Surrogate-model predictions for real and hypothetical materials:

Formula  Symmetry  Case  Method  Remark  Result
Si(100) covered by SrTiO3(100), coincidence cell 2  -  -  ML-r2SCAN+rVV10 with HSE06 band edges  -  valence-band offset (film minus the substrate) -2.59 eV
Cu6Sn5(001)/VP(10-10) stack  -  -  ML-r2SCAN+rVV10  this method failed a lab check  ideal work of separation (W_sep) 1.80 J/m²
Ti8V2CrCo  R-3m  -  ML-DFT-r2SCAN  -  shear modulus 43.3 GPa
Cs2PtCl6(111)/RbErO2(0001) stack  -  -  ML-r2SCAN+rVV10  this method failed a lab check  ideal work of separation (W_sep) 0.44 J/m²
film of PdPb2 on GaN(10-10)  -  -  ML-DFT-r2SCAN  -  interfacial energy 1.57 J/m²
P-4m2 InGaSb2(100) [zincblende (110)] on P21/c Ag2SiS3(001)  -  -  ML-r2SCAN+rVV10 with HSE06 band edges  -  valence-band offset (film minus the substrate) 1.34 eV
amorphous HfSiNbON (34.4 at.% Hf, 2.3 at.% Si, 1.5 at.% Nb, 30.9 at.% O and 30.9 at.% N)  -  -  ML-r2SCAN+rVV10  a learned potential made the glass  E_form -2.62 eV per atom
amorphous B73N14H13 at 2.378 g/cm³  -  -  ML-r2SCAN+rVV10  a learned potential made the glass  E 327 GPa
amorphous Zn78Sn15Pb7 oxide  -  -  ML-r2SCAN+rVV10  a learned potential made the glass  E 90 GPa
Th2S3Al4Si2  Cmmm  (130) surface  ML-DFT-r2SCAN  -  workfunction 3.65 eV
Tl2HfTe3  P42/mnm  -  ML-r2SCAN+rVV10  -  directionally averaged lattice thermal conductivity κ_l at 300 K for a monoisotopic composition (Peierls–Boltzmann equation, r2SCAN) 0.50 W m⁻¹ K⁻¹
NiZn3  Pm-3m, No. 221  (111)-oriented surface  ML-RPBE  -  energy of hydrogen adsorption with the revised Perdew–Burke–Ernzerhof (RPBE) functional -0.05 eV
PrCu4Ge8  I4/mmm, No. 139  -  ML-DFT-r2SCAN  -  compression modulus 91 GPa
Nd2LuPt2  R-3, No. 148  (01-12)-oriented surface  ML-RPBE  -  energy of hydrogen adsorption with the revised Perdew–Burke–Ernzerhof (RPBE) functional -0.65 eV
Hf11GaGe11O33(BO3)  P1, No. 1  -  ML-r2SCANh  -  ΔE_f -2.69 eV per atom
K4O(NO2)2  Ccce, No. 68  -  ML-DFT-HSE06  -  predicted band gap E_g 1.32 eV